Surrogate-model predictions for known or invented materials (not first-principles results):

| compound | space group | functional | remark | minimal lattice thermal conductivity (k_min) [W m⁻¹ K⁻¹] |
|---|---|---|---|---|
| BaHfAu2Ga2 | P-6m2 | ML-r2SCAN meta-GGA | probably metallic, and in good metals electrons carry most of the heat | 0.52 |